Surrogate-model predictions

[ML-r²SCAN+rVV10] CoPt (100) grown on Rh₂O₃ (100) (remark: this method failed a lab check: work of separation): work of separation = 2.79 J/m²